Machine-learning estimates, not calculations

| formula | theory | remark | work of separation W_sep [J/m2] |
|---|---|---|---|
| CsCl-type NdZn(110) on an orthorhombic BaCeO3(001) substrate | ML-estimated r²SCAN+rVV10 | this method failed a lab check: work of separation | 1.9 |
| cubic HoTl(111) on a hexagonal Zn(0001) substrate | ML-estimated r²SCAN+rVV10 | - | 1.8 |
| Fm-3m HfN(100) on I4/mmm TiGa3(112) | ML-estimated r²SCAN+rVV10 | - | 2 |
| Pmmn RuB2(110) on Fd-3m Ge(111) | ML-estimated r²SCAN+rVV10 | this method failed a lab check: work of separation | 2.2 |
| Pm-3m VRh3(110) on Cmcm TiSi2(021) | ML-estimated r²SCAN+rVV10 | - | 4.9 |
| Ccce AuSn4(110) on P42/m PdS(100) | ML-estimated r²SCAN+rVV10 | this method failed a lab check: work of separation | 1.7 |
| Pd(111) on top of TiSi-ended Mn5Si3-type Ti5Si3(10−11) | ML-estimated r²SCAN+rVV10 | this method has passed no lab check, and failed one on pairs that react | 4.5 |
| hexagonal Re(10-10) on a rhombohedral LaCuO2(11-20) substrate | ML-estimated r²SCAN+rVV10 | this method failed a lab check: work of separation | 1.5 |